Surrogate-model predictions

Compound  Case  Theory  Migration barrier [eV]
4H-SiC  substitutional S on the C sublattice diffusing with a C vacancy, q = -2  estimated HSE06  3.86